Surrogate-model predictions

{"compound": "α-quartz germanium dioxide", "space_group": "P3121", "system": "interstitial N diffusion, -3 charge state", "method": "ML-r²SCAN", "migration barrier [eV]": 1.56}
{"compound": "ZrO2", "space_group": "P42/nmc", "system": "N migration by the interstitial mechanism, tetragonal, charge -1", "method": "surrogate r²SCAN", "migration barrier [eV]": 1.35}